Approximate values: calculated results with some random noise added.

For a system consisting of the (Si(Al)–La(Al)) defect complex in sapphire (Al2O3), the approximate HSE06 transition level below conduction band (+1/-1) is about 1.44 eV.
Modelling the (Zr(Si)–B(Si)) defect complex in quartz (SiO2) (No. 154) (remark: the host may rearrange around B_Si–Zr_Si(+1)) with approximate HSE06, one finds that the transition level below conduction band (+1/0) is about 7.19 eV.
Property: transition level below conduction band (+1/0); system: Ga on Al's site next to interstitial O in α-Al2O3 (R-3c); approximate HSE06 value: about 6.9 eV.
Modelling the (Vac(Al)–Te(As)) defect complex in AlAs with approximate HSE06, one finds that the transition level below conduction band (0/-1) is 1.2 eV.
Density functional theory with approximate HSE06 puts the transition level below conduction band (-1/-2) for vanadium at the Si position paired with Be at the Si position in 4H-SiC (No. 186) at about 1.2 eV.
This section concerns C(La) in hexagonal La2O3 (No. 164) (remark: a lower state of C_La(+2) may be missing; C_La can rearrange into a lower defect), whose transition level below conduction band (+2/+1) in approximate HSE06 is 4.70 eV.
